Learned estimates of DFT results for materials that may not exist

| Compound | Theory | Remark | Formation energy [eV/atom] |
|---|---|---|---|
| a-As₁₁Te₂₀Se₆₉ (at.%) | ML-r²SCAN+D3 | a learned potential made the glass | 0.06 |
| a-Ge₄₃Sb₈Se₄₉ (at.%) | ML-r²SCAN+D3 | a learned potential made the glass | -0.11 |
| amorphous Ti71Ga29 oxynitride with 35% N | ML-r2SCAN | a learned potential made the glass | -1.97 |
| a-Ta₂O₅–SiO₂–SrO (29.9 mol% Ta₂O₅, 46.8 mol% SiO₂, 23.4 mol% SrO) | ML-r2SCAN | a learned potential made the glass | -3.04 |